Machine-learning estimates, not calculations

polar orthorhombic hafnium dioxide (space group Pca21), V_O-Be_i associate by ML-predicted HSE06 → binding energy (positive if they attract) (Fermi level at the host's own trapped hole's level) -0.43 eV
diamond cubic Si (space group Fd-3m), Cl on Si's site next to Ge on Si's site by estimated HSE06 → binding energy (positive if they attract) (between neutral defects) 0.28 eV
m-zirconium oxide, F_O-In_Zr associate by surrogate HSE06 → binding energy (positive if they attract) (F_O(+1) + In_Zr(-1) → F_O–In_Zr(0)) 0.48 eV
4H-carborundum, F_Si-F_i associate by estimated HSE06 → binding energy (positive if they attract) (between neutral defects) 4.79 eV
h-BN (space group P63/mmc), In on B's site next to interstitial B by ML-HSE06 → binding energy (positive if they attract) (between neutral defects) 2.3 eV
alpha-quartz SiO2 (space group P3221), interstitial H next to interstitial Li by ML-HSE06 → binding energy (positive if they attract) (H_i(+1) + Li_i(+1) → H_i–Li_i(+2)) -1.15 eV
hexagonal gallium(III) nitride, Cl_N-Mn_i associate by surrogate HSE06 → binding energy (positive if they attract) (Fermi level at the conduction band's bottom) 0.4 eV